Surrogate-model predictions

1. baddeleyite-type HfO2, In on Hf's site next to interstitial N: surrogate HSE06 binding energy (positive if they attract) (In_Hf(-1) + N_i(+3) → In_Hf–N_i(+2)) 1.35 eV
2. wurtzite AlN, vacancy of N next to interstitial C: ML-predicted HSE06 binding energy of the +2 complex 1.69 eV
3. β-Si3N4, Ca substituting for Si directly beside the Y-on-Si substitution: ML-predicted HSE06 energy gain upon Ca_Si(+1) + Y_Si(+1) → Ca_Si–Y_Si(+2) 0.89 eV
4. wurtzite GaN, beryllium interstitial next to a Li_i interstitial: estimated HSE06 binding energy for E_F pinned at mid-gap -0.76 eV
5. silicon, C_i-Cl_i pair: ML-estimated HSE06 equilibrium binding energy at the valence band's top 1.27 eV
6. zinc-blende GaAs [F-43m], Te-on-As substitution directly beside one Ge atom in place of a host Ga atom: ML-estimated HSE06 binding energy for E_F pinned at the conduction band's bottom -0.1 eV
7. α-quartz SiO2, nearest-neighbour configuration of an extra K atom between lattice sites and one Ba atom in place of a host Si atom: ML-HSE06 binding energy of the complex formed via Ba_Si(-2) + K_i(+1) → Ba_Si–K_i(-1) 2.76 eV
8. In0.5Ga0.5As, with In and Ga in alternate (001) planes (the real alloy is mostly random), Nb on In's site next to interstitial Li: ML-HSE06 stabilization energy of the pair in Nb_In(0) + Li_i(+1) → Nb_In–Li_i(+1) 0.14 eV